However they are worded, all statements below give machine-learned estimates of the named method's results, not calculations or measurements. Some random noise has been added.

ML-r2SCAN predicts the interfacial segregation energy for interstitial fluorine at the interface that Si(001) forms with Mo3Ge (remark: an idealized interface) to be -1.93 eV.
Checked the ML-r2SCAN+rVV10 work of adhesion (energy per area to part the interface into relaxed surfaces, leaving the impurity where the energy is lower) for Pd(001) bonded to RuO2(101) (rutile structure) with 9.6 atoms of boron per square nanometre in between (remark: this method has passed no lab check, and failed one on pairs that react) and got 2.6 J/m².
At the ML-HSE06 level, the binding energy of the complex for neutral pair from neutral constituents (positive means attraction) for a Cu–Ru defect pair (Cuᵢ–Ruᵢ) in zinc blende GeSi (alloy in an ordered configuration) is 1.0 eV.
Based on ML-HSE06, the binding energy (positive if they attract) (between neutral defects) for the As–Bi complex (As_O–Bi_Zn) in zinc oxide is estimated at 1.86 eV.
Q: What is the ML-HSE06 pairing energy (neutral pair from neutral constituents, energy cost of separating the pair) for Co on Ge's site next to interstitial F in zinc-blende SiGe (F-43m, an ordered alloy)? A: about 1.0 eV.
The ML-r2SCAN prediction for the dopant segregation energy of the ZrGa2/Ge(001) interface with an extra silver atom between lattice sites (remark: an idealized interface) is -1.90 eV.
Estimated best-site segregation energy (interface minus semiconductor interior) for one gold atom in an interstitial position located at the SiGe(110)/NiGe (MnP type) boundary (remark: an idealized interface) (ML-r2SCAN): -2.3 eV.
